Learned estimates of DFT results:

[ML-r2SCAN] Zr3NiRh2 [#65]: plasma frequency = 4.93 eV
[ML-r2SCAN] CrRe2IrPd2 [#46]: bulk elastic modulus = 262 GPa
[ML-r²SCAN with HSE06 band edges] CdZn3S4 [P-43m], Li on Zn's site (remark: further charges may be stable): (0/1-) level relative to the valence band maximum = 0.26 eV
[ML-r2SCAN] Ru alloyed with Al (T = 700 K): grain-boundary segregation free energy ΔG_seg = -0.36 eV